## BaSrAl2Ge10N14O4 [Cm]
ML-r2SCAN results
total (electronic + ionic) dielectric constant: 14